All values below are estimates from a machine-learned model of what the named method would give, not calculations or measurements. Some random noise has been added.

The ML-predicted DFT-HSE06 value of the complex binding energy (neutral defects, isolated defects minus complex) for the Sn-Zn pair (Sn$_{\mathrm{Ge}}$–Zn$_{\mathrm{Si}}$) in zinc blende Si$_{0.5}$Ge$_{0.5}$ (ordered alloy structure) is about 0.3 eV.
This section concerns the dopant-decorated vacancy Se2V in diamond-cubic Ge with an interstitial gold atom attached, whose sequential binding energy (energy with which the preformed neutral cluster holds one further neutral interstitial) in ML-predicted DFT-HSE06 is about 3.2 eV.
The ML-predicted DFT-HSE06 prediction for the capture energy (drop in energy on adding one neutral interstitial to the neutral cluster) of the complex formed when the Zr_i defect joins a cluster of two Be substituted next to a vacancy in diamond-cubic Ge (Fd-3m) is 2.8 eV.
Modelling the (Zn_Si + Nb_i) complex in zinc blende Si0.5Ge0.5 (alloy with ordered site occupancy) with ML-predicted DFT-HSE06, one finds that the association energy (neutral pair from neutral constituents, positive if bound) is about 1.90 eV.
The ML-predicted DFT-HSE06 value of the binding energy for neutral pair from neutral constituents (> 0 is attractive) for interstitial Mo paired with a Br substitutional in germanium is 2.1 eV.
In the case of the dopant-decorated vacancy Al2SV in germanium, the total association energy (energy released when the vacancy and all dopants come together, all species neutral) from ML-predicted DFT-HSE06 is 3.28 eV.
[ML-predicted DFT-HSE06] The pair binding energy (energy released on pairing) for neutral defects for La on Si's site next to interstitial Ni in diamond cubic Si (Fd-3m) is 1.94 eV.
[ML-predicted DFT-HSE06] The E_bind for neutral defects (energy cost of separating the pair) for an As_Ge-Zn_i pair in zinc-blende Si0.5Ge0.5 (an ordered alloy) is about 0.49 eV.
Result for the V_Si–Sc_i center in silicon-I, ML-predicted DFT-HSE06 level, association energy for neutral defects (positive = bound): about 3.1 eV.
For the interstitial binding energy (relative to the existing neutral cluster and a distant neutral interstitial, positive if bound) for diamond cubic Si (Fd-3m, No. 227) containing fluorine at an interstitial site attached to the B4V cluster, the ML-predicted DFT-HSE06 value is 3.18 eV.
Going by ML-predicted DFT-HSE06, the binding energy E_b (positive = bound) for neutral defects for a complex of substitutional strontium and a lithium interstitial defect in diamond-cubic germanium (Fd-3m, no. 227) should be about 1.6 eV.
Going by ML-predicted DFT-HSE06, the binding energy of the added interstitial for interstitial boron bound to a complex of one vacancy and three In on adjoining lattice sites in germanium (remark: all defects neutral) should be 3.39 eV.
The ML-predicted DFT-HSE06 number for the total binding energy (fully separated minus clustered, neutral charge states throughout) of the vacancy-centred PZnV cluster in diamond-cubic Ge (Fd-3m) is 2.3 eV.
The ML-predicted DFT-HSE06 association energy (neutral defects, energy cost of separating the pair) for the La-Ca pair (La$_\text{Ge}$–Ca$_\text{Ge}$) in zinc-blende Si$_{0.5}$Ge$_{0.5}$ (F-43m, compositionally ordered alloy) is 1.7 eV.
Turning to the complex formed when an extra zirconium atom between lattice sites joins a single GeV defect in diamond cubic Si (Fd-3m), the ML-predicted DFT-HSE06 interstitial binding energy (relative to the existing neutral cluster and a distant neutral interstitial, positive if bound) amounts to 3.6 eV.
The predicted binding energy of the complex (positive means attraction) for neutral defects for Pt(Ge)–S(i) in zincblende SiGe (an ordered alloy), using ML-predicted DFT-HSE06, is about 0.7 eV.
Note on Pt substituting for Si neighboring Ag substituting for Si in zinc-blende GeSi (ordered alloy structure): association energy (positive = bound) for neutral pair from neutral constituents with ML-predicted DFT-HSE06 is 0.4 eV.
Modelling a vacancy decorated with two Ga on adjacent substitutional sites in α-germanium (remark: all defects neutral) with ML-predicted DFT-HSE06, one finds that the total binding energy is about 1.1 eV.
